{"compound": "film of SrHCl(001) [P4/nmm] on GaAs(110) [F-43m]", "method": "ML-r2SCAN+rVV10 with HSE06 band edges", "valence band discontinuity ΔEv (positive if higher in SrHCl) [eV]": -1.81}
{"compound": "InBi on Ga2AsSb(110)", "method": "ML-r2SCAN with HSE06 band edges", "remark": "this method failed a lab check", "Ec − EF at the interface [eV]": 0.33}